Estimates for ideal, clean interfaces

At the surrogate r2SCAN+rVV10 level, Cmcm SnSe(010) on R-3c AlF3(10-11) shows a work of separation of 0.21 J/m².
At the surrogate r2SCAN+rVV10 level, F-43m LiAlSi(110) on Pn-3m Cu2O(110) shows a work of separation of 2.07 J/m².
According to surrogate r2SCAN+rVV10, Fd-3m LaRu2(100) on R-3 YI3(0001) (remark: this method failed a lab check: work of separation) has a work of separation of 0.55 J/m².
According to surrogate r2SCAN+rVV10, Y4C5 (010) on top of Sc2C (10-10) has a work of separation of 2.47 J/m².
According to surrogate r2SCAN+rVV10, TaAs (103) on top of CaTiO3 (100) (remark: this method failed a lab check: work of separation) has a work of separation of 0.9 J/m².
According to surrogate r2SCAN+rVV10, Mo (110) on top of TiSe (10-10) has a work of separation of 2.68 J/m².
According to surrogate r2SCAN+rVV10, Fm-3m Fe3Al(110) on C2/m Ta2Te3(20-1) has a work of separation of 1.02 J/m².
According to surrogate r2SCAN+rVV10, Tm (10-10) on top of Pt2Si (112) has a work of separation of 4.28 J/m².
According to surrogate r2SCAN+rVV10, HfSe3 (10-1) on top of AlGa3N4 (010) [wurtzite (11-20)] has a work of separation of 0.51 J/m².
At the surrogate r2SCAN+rVV10 level, Fd-3m LuRh2(100) on I4/mmm TiGa3(112) shows a work of separation of 3.79 J/m².
According to surrogate r2SCAN+rVV10, YPtSb (100) on top of K2PdCl6 (100) has a work of separation of 0.67 J/m².
According to surrogate r2SCAN+rVV10, Ni2B (101) on top of MgS (100) (remark: this method failed a lab check: work of separation) has a work of separation of 1.23 J/m².
According to surrogate r2SCAN+rVV10, Pt (110) on top of BiSe2 (10-1) (remark: this method failed a lab check: work of separation) has a work of separation of 2.58 J/m².
According to surrogate r2SCAN+rVV10, TaO2 (101) on top of MgGeN2 (010) (remark: this method failed a lab check: work of separation) has a work of separation of 3.13 J/m².
At the surrogate r2SCAN+rVV10 level, P63/mcm Mn5Ge3(10-10) on I-43d Th3P4(110) (remark: this method failed a lab check: work of separation) shows a work of separation of 1.92 J/m².
At the surrogate r2SCAN+rVV10 level, Ti3AlN (100) on top of Sb2TeSe2 (0001) (remark: this method failed a lab check: work of separation) shows a work of separation of 1.56 J/m².